Predictions of a model fitted to DFT for known or invented materials (not calculations):

Within ML-r2SCAN+rVV10 with HSE06 band edges, a PtTe contact to ML PtTe₂ (remark: this method failed a lab check) is found to have an n-type barrier height of 0.79 eV.
a Pt (111) contact to ML ZrS₃ was studied in ML-r2SCAN+rVV10 with HSE06 band edges (remark: this method failed a lab check), where its n-type barrier height equals 0.32 eV.
Within ML-r2SCAN+rVV10 with HSE06 band edges, a Pd (100) contact to ML WSSe (Se side down) (remark: this method failed a lab check) is found to have an n-type barrier height of 1.25 eV.
monolayer WS2 on Cu(100) was studied in ML-r2SCAN+rVV10 with HSE06 band edges (remark: this method failed a lab check), where its n-type barrier height equals 0.64 eV.
Within ML-r2SCAN+rVV10 with HSE06 band edges, an In (001) contact to ML SnO (remark: this method failed a lab check) is found to have an n-type barrier height of 1.67 eV.
Within ML-r2SCAN+rVV10 with HSE06 band edges, monolayer Bi2Te3 on TiC(100) (remark: this method failed a lab check) is found to have an n-type barrier height of -0.48 eV.
Within ML-r2SCAN+rVV10 with HSE06 band edges, a Ti (0001) contact to ML α-In₂Se₃ (octahedral In down) (remark: this method failed a lab check) is found to have an n-type barrier height of 0.45 eV.
Within ML-r2SCAN+rVV10 with HSE06 band edges, a 1T-TaSe₂ contact to ML BiOI (remark: this method failed a lab check) is found to have an n-type barrier height of 0.20 eV.
a NbSe₂ contact to ML HfS₂ was studied in ML-r2SCAN+rVV10 with HSE06 band edges (remark: this method failed a lab check), where its n-type barrier height equals 0.83 eV.
Within ML-r2SCAN+rVV10 with HSE06 band edges, a Zr (0001) contact to ML SnS₂ (remark: this method failed a lab check) is found to have an n-type barrier height of 1.10 eV.
a Bi (011̄2) contact to ML TiS₃ was studied in ML-r2SCAN+rVV10 with HSE06 band edges (remark: this method failed a lab check), where its n-type barrier height equals 0.24 eV.
a Ta₂Se contact to ML ZrS₂ was studied in ML-r2SCAN+rVV10 with HSE06 band edges (remark: this method failed a lab check), where its n-type barrier height equals 0.26 eV.
a TaSe₂ contact to ML TiS₃ was studied in ML-r2SCAN+rVV10 with HSE06 band edges (remark: this method failed a lab check), where its n-type barrier height equals 0.79 eV.
Within ML-r2SCAN+rVV10 with HSE06 band edges, a Ni (100) contact to ML PtTe₂ (remark: this method failed a lab check) is found to have an n-type barrier height of 0.99 eV.
a Ta (110) contact to ML arsenene was studied in ML-r2SCAN+rVV10 with HSE06 band edges (remark: this method failed a lab check), where its n-type barrier height equals 0.96 eV.
a TiN (110) contact to ML ZrSe₂ was studied in ML-r2SCAN+rVV10 with HSE06 band edges (remark: this method failed a lab check), where its n-type barrier height equals 0.21 eV.
Within ML-r2SCAN+rVV10 with HSE06 band edges, a ZrTe₂ contact to ML HfS₂ (remark: this method failed a lab check) is found to have an n-type barrier height of 0.29 eV.
Within ML-r2SCAN+rVV10 with HSE06 band edges, monolayer WSe2 on Au(110) (remark: this method failed a lab check) is found to have an n-type barrier height of 0.72 eV.
an Au (111) contact to ML BiOI was studied in ML-r2SCAN+rVV10 with HSE06 band edges (remark: this method failed a lab check), where its n-type barrier height equals -0.23 eV.
Within ML-r2SCAN+rVV10 with HSE06 band edges, monolayer PbI2 on Ni(100) (remark: this method failed a lab check) is found to have an n-type barrier height of 1.00 eV.
monolayer BiOBr on NbS2 was studied in ML-r2SCAN+rVV10 with HSE06 band edges (remark: this method failed a lab check), where its n-type barrier height equals 1.37 eV.
a NiSi₂ (110) contact to ML GeSe was studied in ML-r2SCAN+rVV10 with HSE06 band edges (remark: this method failed a lab check), where its n-type barrier height equals 1.09 eV.
Within ML-r2SCAN+rVV10 with HSE06 band edges, monolayer α-In2Se3 (tetrahedral In down) on Au(111) (remark: this method failed a lab check) is found to have an n-type barrier height of 0.56 eV.
Within ML-r2SCAN+rVV10 with HSE06 band edges, a Nb₂CS₂ contact to ML PbI₂ (remark: this method failed a lab check) is found to have an n-type barrier height of 1.57 eV.
Within ML-r2SCAN+rVV10 with HSE06 band edges, an Al (111) contact to ML PdSe₂ (remark: this method failed a lab check) is found to have an n-type barrier height of 0.93 eV.
a TiS₂ contact to ML ZrS₃ was studied in ML-r2SCAN+rVV10 with HSE06 band edges (remark: this method failed a lab check), where its n-type barrier height equals 1.20 eV.
Within ML-r2SCAN+rVV10 with HSE06 band edges, monolayer α-In2Se3 (tetrahedral In down) on TiTe2 (remark: this method failed a lab check) is found to have an n-type barrier height of 1.00 eV.
monolayer PtSe2 on IrTe2 was studied in ML-r2SCAN+rVV10 with HSE06 band edges (remark: this method failed a lab check), where its n-type barrier height equals 0.81 eV.
Within ML-r2SCAN+rVV10 with HSE06 band edges, a TaS₂ contact to ML WSi₂N₄ (remark: this method failed a lab check) is found to have an n-type barrier height of 2.40 eV.
a Ru (0001) contact to ML h-BN was studied in ML-r2SCAN+rVV10 with HSE06 band edges (remark: this method failed a lab check), where its n-type barrier height equals 2.88 eV.
Within ML-r2SCAN+rVV10 with HSE06 band edges, a NbS₂ contact to ML TiS₃ (remark: this method failed a lab check) is found to have an n-type barrier height of 0.96 eV.
Within ML-r2SCAN+rVV10 with HSE06 band edges, monolayer GaSe on Hf(0001) (remark: this method failed a lab check) is found to have an n-type barrier height of 1.60 eV.